ML estimates for possibly hypothetical materials (not calculations).

GeAs₂Se₄ in #166, As_Ge–Ge_As double antisite, charge: 0; ML-r²SCAN+rVV10; energy to exchange two nearby atoms 0.07 eV
TiGeTe in #129, Ge_Te–Te_Ge double antisite, charge: 0; ML-r2SCAN; energy to exchange two nearby atoms 2.25 eV
InP in #216, In_P–P_In double antisite, charge: 0; ML-r²SCAN+rVV10; energy to exchange two nearby atoms 3.71 eV
Bi2Sn2O7 in Fd-3m, Bi and Sn on each other's sites, charge: 0; ML-r2SCAN; energy to exchange two nearby atoms 2.03 eV
Ge₂S₄F in #14, S_Ge–Ge_S double antisite, charge: 0; ML-r2SCAN; energy to exchange two nearby atoms 3.63 eV
Al2FeNi2PtAu2 in I4/mmm, Fe and Ni on each other's sites, charge: 0; ML-r2SCAN; energy to exchange two nearby atoms 0.05 eV
RuVO5 in Pmm2, V and Ru on each other's sites, charge: 0; ML-r2SCAN; energy to exchange two nearby atoms 0.01 eV
IrRhCaP₂ in #154, Rh_P–P_Rh double antisite, charge: 0; ML-r2SCAN; energy to exchange two nearby atoms 2.68 eV
NiSrP₂O₇ in #14, Ni_Sr–Sr_Ni double antisite, charge: 0; ML-r2SCAN; energy to exchange two nearby atoms 2.42 eV
Ta₇TlO₁₉ in #188, Tl_Ta–Ta_Tl double antisite, charge: 0; ML-r2SCAN; energy to exchange two nearby atoms 1.98 eV
La₃Ca₂N₃O₂ in #166, La_N–N_La double antisite, charge: 0; ML-r2SCAN; energy to exchange two nearby atoms 7.61 eV
C₁₄H₁₆CoO₉ in #2, C_H–H_C double antisite, charge: 0; ML-r2SCAN; energy to exchange two nearby atoms 1.19 eV
Ru₂SrBa₃O₉ in #164, Sr_Ru–Ru_Sr double antisite, charge: 0; ML-r2SCAN; energy to exchange two nearby atoms 4.21 eV
CuYSb in #160, Sb_Y–Y_Sb double antisite, charge: 0; ML-r2SCAN; energy to exchange two nearby atoms 5.30 eV
PrNdW2N6 in P21/m, Pr and W on each other's sites, charge: 0; ML-r2SCAN; energy to exchange two nearby atoms 4.30 eV
Hf2Ga3 in Fdd2, Ga and Hf on each other's sites, charge: 0; ML-r2SCAN; energy to exchange two nearby atoms 3.22 eV
Cu₃La₂Ge in #69, Cu_Ge–Ge_Cu double antisite, charge: 0; ML-r2SCAN; energy to exchange two nearby atoms 0.32 eV
Co₆V₃Mg₅B₇ in #146, B_Co–Co_B double antisite, charge: 0; ML-r2SCAN; energy to exchange two nearby atoms 1.95 eV
Li₂Ge₄O₉ in #138, Ge_Li–Li_Ge double antisite, charge: 0; ML-r²SCAN+U; energy to exchange two nearby atoms 2.92 eV
Bi₇La₃ in #65, Bi_La–La_Bi double antisite, charge: 0; ML-r2SCAN; energy to exchange two nearby atoms 1.93 eV
BiTi in #166, Bi_Ti–Ti_Bi double antisite, charge: 0; ML-r2SCAN; energy to exchange two nearby atoms 3.27 eV
Ni₂CaSiP in #129, P_Ni–Ni_P double antisite, charge: 0; ML-r²SCAN+rVV10; energy to exchange two nearby atoms 1.99 eV
ZnPd in #221, Pd_Zn–Zn_Pd double antisite, charge: 0; ML-r2SCAN; energy to exchange two nearby atoms 1.47 eV
tsumoite (BiTe), Bi_Te–Te_Bi double antisite, charge: 0; ML-r²SCAN+rVV10; energy to exchange two nearby atoms 0.11 eV
Hf2Cu3Te3Au7 in I4mm, Te and Au on each other's sites, charge: 0; ML-r2SCAN; energy to exchange two nearby atoms 1.49 eV
CaCu5V2O12 in P21/m, Ca and Cu on each other's sites, charge: 0; ML-r2SCAN; energy to exchange two nearby atoms 1.73 eV
ReNaSiO₆ in #148, Na_Si–Si_Na double antisite, charge: 0; ML-r2SCAN; energy to exchange two nearby atoms 4.55 eV
Mo₂SrO₆ in #12, Mo_Sr–Sr_Mo double antisite, charge: 0; ML-r2SCAN; energy to exchange two nearby atoms 4.08 eV
Eu₄NaB₃N₆ in #229, Eu_Na–Na_Eu double antisite, charge: 0; ML-r2SCAN; energy to exchange two nearby atoms 0.77 eV
InAl₂Sc₂ in #127, Al_In–In_Al double antisite, charge: 0; ML-r2SCAN; energy to exchange two nearby atoms 0.28 eV
SnInPdRh in #216, Rh_Pd–Pd_Rh double antisite, charge: 0; ML-r2SCAN; energy to exchange two nearby atoms 0.12 eV
Ca3GeO in Pnma, Ge and Ca on each other's sites, charge: 0; ML-r²SCAN+rVV10; energy to exchange two nearby atoms 7.20 eV